Approximate values from a learned model for possibly hypothetical materials (not simulated directly).

1. Ag3 Rb1 S2 [C2/m, #12], Ba_Rb defect, in the growth that favours it most: ML-r2SCAN with HSE06 band edges (remark: further charges may be stable) defect formation energy at mid-gap 0.46 eV
2. Bi6 Ge4 O6 S1 Te14 [P1̄, #2]: ML-r2SCAN and HSE06 optical dielectric constant 11.4